Estimates, from a fitted model

# ML-estimated band gap [electronvolts]; ML-estimated static permittivity; ML-estimated thermal conductivity [W/(m K)]
RbSn2V0.3P2.7O12 3.31, 8.2, 3.41
Ga(HO)3 5.75, 8.3, 3.95
calcium yttrium silver sulfide (CaYAgS3) 2.77, 13.9, 1.43
Ge0.34Pb0.9Se0.66S0.1 0.58, 61, 0.54
B2Ca5Sb6 0.77, 17.8, 1.87
RbCO 3.83, 6.2, 1.68
lead osmium oxide (PbOs2O6) 0.33, 37.7, 5.4
F-43m Cu6PClO5 2.62, 8.6, 1.17